- Sc$_2$TaNb$_2$SnO$_{12}$ (No. 2): ML-hybrid DFT (HSE06) optical dielectric constant 5.1